- WRuSe4 (space group Amm2), V_{Se} center: ML-HSE06 hybrid DFT (remark: further charges may be stable) transition level above valence band (0/-1) 0.87 eV
- Ga2O3 (space group C2/m), C on O's site: ML-PBE0 (remark: further charges may be stable) transition level above valence band (0/-1) 4.05 eV